Estimated by a model fitted to DFT

surrogate HSE06 predicts that a nickel interstitial beside barium on the hafnium site in monoclinic HfO2 has a binding energy (positive if they attract) (Fermi level at the host's own trapped hole's level) of -0.25 eV. ML-estimated HSE06 predicts that a complex of substitutional B on the Si sublattice and Te at a N site in beta-Si3N4 [P63/m] (remark: shallow levels aren't counted) has a (+1/0) level measured from the valence band maximum of 1.15 eV.